ML-r2SCAN+rVV10 gives the black phosphorus bilayer (remark: this method failed a lab check) a work of separation W$_{sep}$ of 0.37 J/m2. ML-r2SCAN+rVV10 predicts that a stack of two CdSeO$_{3}$(H$_{2}$O) monolayers (remark: this method failed a lab check) has a work of separation W$_{sep}$ of 0.26 J/m2. ML-r2SCAN+rVV10 predicts that a stack of two CaHI monolayers (remark: this method failed a lab check) has a work of separation W$_{sep}$ of 0.23 J/m2. ML-r2SCAN+rVV10 gives a stack of two CuC$_{2}$NH$_{2}$Br monolayers (remark: this method failed a lab check) a work of separation W$_{sep}$ of 0.27 J/m2. ML-r2SCAN+rVV10 gives a stack of two Nb$_{2}$AgS$_{4}$ monolayers (remark: this method failed a lab check) a work of separation W$_{sep}$ of 0.41 J/m2. ML-r2SCAN+rVV10 predicts that a stack of two Ta$_{2}$SnS$_{6}$ monolayers (remark: this method failed a lab check) has a work of separation W$_{sep}$ of 0.30 J/m2. ML-r2SCAN+rVV10 predicts that a stack of two Bi$_{2}$Te$_{2}$O monolayers (remark: this method failed a lab check) has a work of separation W$_{sep}$ of 0.31 J/m2. ML-r2SCAN+rVV10 gives a stack of two InSc$_{2}$S$_{4}$Cl monolayers (remark: this method failed a lab check) a work of separation W$_{sep}$ of 0.30 J/m2. ML-r2SCAN+rVV10 predicts that a stack of two MgMoTeO$_{6}$ monolayers (remark: this method failed a lab check) has a work of separation W$_{sep}$ of 0.51 J/m2. ML-r2SCAN+rVV10 predicts that bilayer Ni2SbTe2 (remark: this method failed a lab check) has a work of separation W$_{sep}$ of 0.42 J/m2. ML-r2SCAN+rVV10 predicts that a stack of two Zr$_{2}$PCl$_{2}$ monolayers (remark: this method failed a lab check) has a work of separation W$_{sep}$ of 0.26 J/m2. ML-r2SCAN+rVV10 predicts that bilayer TaRuSe4 (remark: this method failed a lab check) has a work of separation W$_{sep}$ of 0.36 J/m2. ML-r2SCAN+rVV10 gives a stack of two SnBi$_{2}$Te$_{2}$Se$_{2}$ monolayers (remark: this method failed a lab check) a work of separation W$_{sep}$ of 0.30 J/m2. ML-r2SCAN+rVV10 predicts that a stack of two TaNiTe$_{3}$ monolayers (remark: this method failed a lab check) has a work of separation W$_{sep}$ of 0.35 J/m2. ML-r2SCAN+rVV10 gives a stack of two AcPS$_{4}$ monolayers (remark: this method failed a lab check) a work of separation W$_{sep}$ of 0.25 J/m2. ML-r2SCAN+rVV10 predicts that a stack of two Mo$_{6}$CuTe$_{6}$ monolayers (remark: this method failed a lab check) has a work of separation W$_{sep}$ of 0.35 J/m2. ML-r2SCAN+rVV10 gives a stack of two NbFeTe$_{2}$ monolayers (remark: this method failed a lab check) a work of separation W$_{sep}$ of 0.36 J/m2. ML-r2SCAN+rVV10 predicts that a stack of two YS$_{2}$Se monolayers (remark: this method failed a lab check) has a work of separation W$_{sep}$ of 0.36 J/m2. ML-r2SCAN+rVV10 gives bilayer TaPt2Se2 (remark: this method failed a lab check) a work of separation W$_{sep}$ of 0.39 J/m2. ML-r2SCAN+rVV10 gives a stack of two AuI monolayers (remark: this method failed a lab check) a work of separation W$_{sep}$ of 0.26 J/m2. ML-r2SCAN+rVV10 gives a stack of two AcWSe$_{4}$ monolayers (remark: this method failed a lab check) a work of separation W$_{sep}$ of 0.33 J/m2. ML-r2SCAN+rVV10 gives a stack of two InTe monolayers (remark: this method failed a lab check) a work of separation W$_{sep}$ of 0.23 J/m2. ML-r2SCAN+rVV10 gives a stack of two Ni$_{3}$SiTe$_{6}$ monolayers (remark: this method failed a lab check) a work of separation W$_{sep}$ of 0.46 J/m2. ML-r2SCAN+rVV10 gives a stack of two TaSrTe$_{3}$ monolayers (remark: this method failed a lab check) a work of separation W$_{sep}$ of 0.34 J/m2. ML-r2SCAN+rVV10 predicts that a stack of two CrCuP$_{2}$S$_{6}$ monolayers (remark: this method failed a lab check) has a work of separation W$_{sep}$ of 0.27 J/m2. ML-r2SCAN+rVV10 predicts that 2L-P$_{2}$S$_{3}$ (SG 2) (remark: this method failed a lab check) has a work of separation W$_{sep}$ of 0.23 J/m2. ML-r2SCAN+rVV10 gives bilayer SrPS3 (remark: this method failed a lab check) a work of separation W$_{sep}$ of 0.23 J/m2. ML-r2SCAN+rVV10 gives bilayer Cu3Te2O6Br2 (remark: this method failed a lab check) a work of separation W$_{sep}$ of 0.27 J/m2. ML-r2SCAN+rVV10 gives bilayer TaNi2TeSe (remark: this method failed a lab check) a work of separation W$_{sep}$ of 0.37 J/m2. ML-r2SCAN+rVV10 predicts that a stack of two Fe(SH)$_{2}$ monolayers (remark: this method failed a lab check) has a work of separation W$_{sep}$ of 0.41 J/m2. ML-r2SCAN+rVV10 gives bilayer Li2Pt(OH)6 (remark: this method failed a lab check) a work of separation W$_{sep}$ of 0.72 J/m2. ML-r2SCAN+rVV10 gives bilayer InSeI (remark: this method failed a lab check) a work of separation W$_{sep}$ of 0.20 J/m2.